## Cu2P2O7 in No. 12
ML-r2SCAN results
magnon bandwidth W: 37 meV

## MnNi5Ga2 in I4/mmm
ML-r2SCAN results
magnon bandwidth W: 155 meV